Neither calculated nor measured, every value below is a machine-learned model's estimate of what the named method would find. Some random noise has been added.

System: Ni at an interstitial site at the interface of Ge (111) with an overlayer of CuSe2 (remark: an idealized interface); functional: ML-estimated r²SCAN; best-site segregation energy: -0.7 eV.
The value we adopt for the ML-estimated r²SCAN interface segregation energy (referenced to the dopant inside the semiconductor, negative if the best interface site attracts it) of Ni at an interstitial site sitting between the a-Y2Zr2O7 film and the Si3Ge (001) surface (remark: an idealized interface; a learned potential made the glass) is -0.09 eV.
Going by ML-estimated r²SCAN, the solute segregation energy (energy with the dopant at its preferred interface site less that with it in the semiconductor) for the S interstitial at the interface that SiGe (110) forms with Ni (remark: an idealized interface) should be -3.7 eV.
We report the ML-estimated r²SCAN solute segregation energy (energy with the dopant at its preferred interface site less that with it in the semiconductor) for Be substituting for Si at the interface of Si (001) with an overlayer of Hf (remark: an idealized interface) as about -2.5 eV.
The ML-estimated r²SCAN segregation energy per dopant atom for the Nb3Sn/Si (110) heterointerface hosting an interstitial H atom (remark: an idealized interface) is -1.7 eV.
The short answer is that the ML-estimated r²SCAN segregation energy (negative when the best interface site is more stable than a site inside the semiconductor) for interstitial Ti at the Si (111) face beneath a layer of Pb (remark: an idealized interface) is -1.3 eV.
Applied to a single Ge atom replacing Si at an interface site in the HfW2/Si (110) stack (remark: an idealized interface), ML-estimated r²SCAN gives the best-site segregation energy (interface minus semiconductor interior) as 0.0 eV.
For reference, the ML-estimated r²SCAN interface segregation energy (lowest-energy interface site minus semiconductor bulk site) for the Ti interstitial at the buried interface of Pt3In (relaxed from COD 9009698)-covered Si (110) (remark: an idealized interface) is about -1.9 eV.
If ML-estimated r²SCAN is used for the Na_i defect at the boundary between SiGe (110) and a film of Zr2Si (remark: an idealized interface), the resulting interfacial dopant segregation energy is -1.18 eV.
The ML-estimated r²SCAN functional places the dopant segregation energy (positive if the dopant prefers the semiconductor interior to every interface site) for Sb occupying one Si site in the interfacial region of ZrOs (relaxed from COD 1523503)/Si (001) (remark: an idealized interface) at -1.0 eV.
In ML-estimated r²SCAN, the dopant segregation energy associated with a-Sn0.6Zn0.4O1.6 on Si (001) with P occupying one Si site at the interface (remark: an idealized interface; a learned potential made the glass) is -1.1 eV.
The ML-estimated r²SCAN data give the interfacial segregation energy for the Cl_i defect placed at the Ga (α-gallium)-on-SiGe (001) interface (remark: an idealized interface) as -3.2 eV.
The ML-estimated r²SCAN number for the best-site segregation energy (interface minus semiconductor interior) of substitutional Bi on the Si site at the buried interface of ErAs-covered Si (001) (remark: an idealized interface) is about -2.4 eV.
For the N_i defect where Mo3Ge meets Si (110) (remark: an idealized interface), the interface segregation energy (lowest-energy interface site minus semiconductor bulk site) at the ML-estimated r²SCAN level of theory is -1.5 eV.
Within the ML-estimated r²SCAN approximation, the solute segregation energy (energy with the dopant at its preferred interface site less that with it in the semiconductor) for a substitutional Mg atom at an interface site in the Y5Ge3/Si (001) stack (remark: an idealized interface) takes the value about -2.8 eV.
With exchange and correlation described by ML-estimated r²SCAN, the interface segregation energy (lowest-energy interface site minus semiconductor bulk site) for the ZrMo2/Si (110) interface with the S interstitial (remark: an idealized interface) is about -2.68 eV.
The ML-estimated r²SCAN value of the energy of segregation (dopant at the optimal interface site minus dopant in the semiconductor) for Hf at an interstitial site where ZrSi2 (C49) meets SiGe (110) (remark: an idealized interface) is about -3.0 eV.
